Estimates, from a fitted model

# ML-estimated polycrystalline bulk modulus [GPa]; ML-estimated highest zone-centre phonon frequency [cm⁻¹]; ML-estimated room-temperature thermal conductivity [W/(m K)]; ML-estimated formation energy [eV/atom]; ML-estimated Young's modulus [GPa]
TlLaS2 = 39.9 240 1.22 -1.71 55
Zn0.91Be0.09Te = 53 370 5.5 -0.59 64
SrPdO3 = 127 610 4.28 -1.67 152
RbBa13 = 8.8 100 5.8 -0.01 12.1
Cs2LiNdSc2O6 = 81 660 1.42 -3.07 109
LaAu0.947Sb1.5Ge0.5 = 75 180 4.69 -0.77 89
terbium(III) selenide (Tb2Se3) (Pnma) = 75 210 1.31 -2.11 86
Hf0.4Mn0.6C0.967 = 215 770 15.4 -0.44 320
HfZrNbRu = 153 250 22.1 -0.37 123
Co0.95Tb0.05F2 = 102 530 3.84 -2.44 92
Nd0.9B6Mg0.1 = 171 1200 64 -0.45 262
CsH3C7N2O6 = 13.6 3300 1.73 -0.64 18.9
KIn9Pd2 (P6/mmm) = 53 190 31.2 -0.32 57
sulfur monoxide (SO) (Pnnm) = 9.1 960 4.27 -0.85 17.7
Ho2Pt2O7 = 218 690 5.8 -2.24 232
CeSi0.97Ge0.03 = 71 330 3.99 -0.80 105
Na7Pt3 (P2_12_12_1) = 36.3 220 53 -0.20 41.0
ZnNbTa = 177 270 20.1 -0.11 210
As2Co3H16O16 = 49.0 3100 1.75 -1.17 61
Cr3Os2 = 283 310 13.8 0.03 324
cobalt trichloride (CoCl3) = 23.1 380 1.89 -0.87 35.1
BaNbF7 = 41.0 670 1.50 -3.64 58
SbS2 = 29.3 430 2.02 -0.25 42.5
Ti6SiAuC4 = 186 690 17.9 -0.88 281
BaV4Se8 = 52 320 0.89 -1.06 63
Al8Ge20O19 = 66 730 4.88 -1.64 93
BaMn2Al9 = 73 390 6.6 -0.23 123
Tm10MnAs6Se6S = 68 270 1.70 -1.72 95
Hf5In3Se = 113 230 7.0 -0.60 152
V17B31 = 263 950 88 -0.75 579
SnInMo = 101 250 3.84 -0.02 152
Bi2Se0.75Te2.25 (P-4m2) = 38.4 140 1.02 -0.19 47.7